Formula & Method & Remark & Formation energy relative to the pure elements [eV atom⁻¹] \\
\hline
Al$_{40}$Si$_{19}$W$_{41}$ amorphous alloy & ML-DFT (r2SCAN) & a learned potential made the glass & 0.06 \\
a-Y$_{0.8}$Ba$_{0.2}$O$_{x}$N$_{y}$ (N/(N+O) = 0.1) & ML-r2SCAN+rVV10 & a learned potential made the glass & -3.41 \\
Co$_{40}$La$_{51}$Ta$_{9}$ amorphous alloy & ML-DFT (r2SCAN) & a learned potential made the glass & 0.07 \\
a-Zr$_{0.57}$Hf$_{0.43}$O$_{x}$N$_{y}$ (N/(N+O) = 0.46) & ML-r2SCAN+rVV10 & a learned potential made the glass & -2.73 \\
amorphous In$_{2}$O$_{3}$/Nb$_{2}$O$_{5}$-doped SnO$_{2}$ (11.9 mol% In$_{2}$O$_{3}$ and 7.1 mol% Nb$_{2}$O$_{5}$) & ML-r2SCAN+rVV10 & a learned potential made the glass & -1.90 \\
a-La$_{2}$O$_{3}$-HfO$_{2}$-SiO$_{2}$ (28.2 mol% La$_{2}$O$_{3}$ and 16.7 mol% SiO$_{2}$, balance HfO$_{2}$) & ML-r2SCAN+rVV10 & a learned potential made the glass & -3.68 \\
amorphous Al48Hf21Sc20Nb11 oxide & ML-r2SCAN+rVV10 & a learned potential made the glass & -3.41 \\
a-Nb$_{11}$Si$_{58}$Te$_{31}$ & ML-r2SCAN+rVV10 & a learned potential made the glass & 0.04 \\
a-GeO$_{2}$-HfO$_{2}$-SrO-TiO$_{2}$ (22 mol% HfO$_{2}$, 20 mol% SrO and 18 mol% TiO$_{2}$, balance GeO$_{2}$) & ML-r2SCAN+rVV10 & a learned potential made the glass & -2.79 \\
amorphous Nb$_{2}$O$_{5}$/La$_{2}$O$_{3}$-doped TiO$_{2}$ (18.7 mol% Nb$_{2}$O$_{5}$ and 1.8 mol% La$_{2}$O$_{3}$) & ML-r2SCAN+rVV10 & a learned potential made the glass & -3.16 \\
amorphous In7Te93 & ML-r2SCAN+rVV10 & a learned potential made the glass & 0.05 \\
a-SiO$_{2}$-Nb$_{2}$O$_{5}$-PbO (23.5 mol% Nb$_{2}$O$_{5}$ and 8.6 mol% PbO, balance SiO$_{2}$) & ML-r2SCAN+rVV10 & a learned potential made the glass & -2.84 \\